# Learned estimates of DFT results for known or invented materials

* rhombohedral Rb₄NaCe₃Se₈ (R-3m, rhombohedral), (0001) surface: ML-r2SCAN+D4 surface energy 0.4 J/m2
* orthorhombic Ba₂Pd₅In₄ (Fmmm, orthorhombic), (0 1 0) surface: ML-r²SCAN surface energy 0.8 J/m2
* orthorhombic In₄Ga₉Pd₁₀Pt₁₇ (Amm2, orthorhombic), (0 1 5) surface: ML-r²SCAN surface energy 1.5 J/m2
* monoclinic K₂GeSe₄ (P2₁/c, monoclinic), (1 0 0) surface: ML-r2SCAN+rVV10 surface energy 0.2 J/m2
* tetragonal Cu₃Be₂B₃Te₈ (P-4, tetragonal), (0 0 1) surface: ML-r2SCAN+rVV10 surface energy 0.7 J/m2
* VSbO4 (I41/a), (001) surface: ML-r²SCAN surface energy 0.3 J/m2
* monoclinic Sc₂Er₃S₆ (C2/m, monoclinic), (1 3 1) surface: ML-r2SCAN+rVV10 surface energy 0.8 J/m2
* TaZn (R-3m), (10-14) surface: ML-r²SCAN surface energy 2.4 J/m2
* trigonal ZnSb₂ (P-3m1, trigonal), (01-12) surface: ML-r2SCAN+D4 surface energy 0.4 J/m2
* tetragonal MgZrAg (P4/nmm, tetragonal), (1 1 1) surface: ML-r²SCAN surface energy 1.3 J/m2
* monoclinic Bi₂MnO₄ (P2₁/c, monoclinic), (0 1 1) surface: ML-r2SCAN+U+rVV10 surface energy 0.5 J/m2
* cubic W₃Re (Pm-3n, cubic), (1 0 0) surface: ML-r²SCAN surface energy 3.5 J/m2
* Mg3Cu6BiPd6 (P4/mmm), (212) surface: ML-r²SCAN surface energy 1.3 J/m2
* Ca3VO6 (R-3), (01-12) surface: ML-r²SCAN surface energy 0.6 J/m2
* Fr2BiF6 (P-3m1), (01-11) surface: ML-r²SCAN surface energy 0.1 J/m2
* Nb3MnC (Cm), (42-1) surface: ML-PBEsol surface energy 2.8 J/m2